Estimated by a model fitted to DFT

Formula; Functional; Remark; Ideal work of separation [J m⁻²]
NbAu2 (10-10)/PdCoO2 (01-15) interface; estimated r²SCAN+rVV10; -; 4.3
FeNi3 (111)/Te (10-10) interface; estimated r²SCAN+rVV10; this method failed a lab check: work of separation; 2.1
TiO (001)/cubic ZrO2 (110) interface; estimated r²SCAN+rVV10; this method failed a lab check: work of separation; 2.6
YGe (111)/Ni3C (01-12) interface; estimated r²SCAN+rVV10; -; 3.3
TcP3 (100)/ferroelectric orthorhombic HfO2 (100) interface; estimated r²SCAN+rVV10; -; 0.8
Sn(100) on B-ended YB2(0001) (aluminium diboride structure); estimated r²SCAN+rVV10; this method has passed no lab check, and failed one on pairs that react; 2.5
Ti (0001)/TlI (010) interface; estimated r²SCAN+rVV10; this method failed a lab check: work of separation; 1.4
Al3Sc (111) on a TiO2 (100) (rutile type) substrate; estimated r²SCAN+rVV10; this method failed a lab check: a work of adhesion's change between two substrates; 1.2
Cu2SnTe3 (010)/Ti5Se4 (100) interface; estimated r²SCAN+rVV10; -; 0.9
Hf2S (10-12)/ScSi (111) interface; estimated r²SCAN+rVV10; -; 2.7
CoAl (110) on a rock salt-type TaC (110) substrate; estimated r²SCAN+rVV10; this method has passed no lab check, and failed one on pairs that react; 4.1
ZrB12 (110)/LaNi2 (110) interface; estimated r²SCAN+rVV10; -; 4.4
In(101) on MgTiO3(10−14) (ilmenite structure); estimated r²SCAN+rVV10; this method failed a lab check: a work of adhesion's change between two substrates; 0.5
ZnGeP2 (101)/ScF3 (110) interface; estimated r²SCAN+rVV10; -; 0.5
Cr (110) on an O-terminated delafossite-type PdCoO2 (0001) substrate; estimated r²SCAN+rVV10; this method has passed no lab check, and failed one on pairs that react; 4.8
YIr2 (100)/tetragonal ZrO2 (001) interface; estimated r²SCAN+rVV10; this method failed a lab check: work of separation; 2.2